Surrogate-model predictions

1. 4H-SiC, substitutional As on the C site in the first coordination shell of the As-on-Si substitution: estimated HSE06 binding energy, neutral complex from neutral partners 0.47 eV
2. β-Ga2O3, single O interstitial in the first coordination shell of the Li_i defect: surrogate HSE06 (remark: shallow levels aren't counted) energy of the +1/-1 transition above the valence band top 2.61 eV
3. Sc2O3 (Ia-3), S on interstitial sites in charge state -2, bixbyite: ML-estimated r2SCAN hopping barrier for long-range diffusion 1.85 eV
4. β-Si3N4, nearest-neighbor pair of a Sc atom occupying a Si site and P on the Si site: ML-HSE06 (remark: shallow levels aren't counted) ε(0/-2) above the valence band maximum 4.47 eV